Machine-learning estimates, not calculations

| Compound | Functional | Remark | Work of separation [J/m²] |
|---|---|---|---|
| P4/nmm PrOI(001) on I41/a CaMoO4(001) | surrogate r2SCAN+rVV10 | - | 0.25 |
| Tl (0001)–MgTiO<sub>3</sub> (10−14) (ilmenite structure) interface | surrogate r2SCAN+rVV10 | this method failed a lab check: a work of adhesion's change between two substrates | 0.51 |